Machine-learning estimates, not calculations

Q: What does surrogate r²SCAN+rVV10 give for tetragonal CuAlSe2(110) deposited on monoclinic BiO2(001)?
A: The work of separation is 1.3 J/m².